Approximate values from a learned model for possibly hypothetical materials

Crystal; Method; Remark; Unrelaxed work of adhesion [J/m^2]
crystalline Ta3Ir on amorphous HfO2 with 7 O/nm² between them; ML-DFT-r2SCAN; a learned potential made the glass; 3.2
alumina covered by crystalline Cr₃Cu, with 2 interfacial O atoms per nm²; ML-DFT-r2SCAN; a learned potential made the glass; 2.2
hafnium oxide covered by crystalline Ta₃HfBi₄; ML-DFT-r2SCAN; a learned potential made the glass; 0.9
crystalline MoVN2 on amorphous ZrO2 with 7 O/nm² between them; ML-DFT-r2SCAN; a learned potential made the glass; 3.7
alumina covered by largely disordered zirconium; ML-DFT-r2SCAN; a learned potential made the glass; 4.1
crystalline TaZrC2 on amorphous SiO2; ML-DFT-r2SCAN; a learned potential made the glass; 1.1
alumina covered by Re₃Os, with 2 interfacial O atoms per nm²; ML-DFT-r2SCAN; a learned potential made the glass; 1.8
largely disordered NiBi on amorphous Al2O3 with 7 O/nm² between them; ML-DFT-r2SCAN; a learned potential made the glass; 1.7
alumina covered by Ru₃In; ML-DFT-r2SCAN; a learned potential made the glass; 0.8
alumina covered by Ag₃Sr; ML-DFT-r2SCAN; a learned potential made the glass; 1.6
hafnium oxide covered by crystalline CaPt; ML-DFT-r2SCAN; a learned potential made the glass; 3.0
largely disordered SnV on amorphous HfO2 with 2 O/nm² between them; ML-DFT-r2SCAN; a learned potential made the glass; 1.9
Cu3Co on amorphous ZrO2; ML-DFT-r2SCAN; a learned potential made the glass; 1.3
crystalline Ti3ZrN4 on amorphous HfO2 with 7 O/nm² between them; ML-DFT-r2SCAN; a learned potential made the glass; 4.6
hafnium silicate covered by RuZr; ML-DFT-r2SCAN; a learned potential made the glass; 2.3
Os3Co on amorphous HfO2; ML-DFT-r2SCAN; a learned potential made the glass; 2.2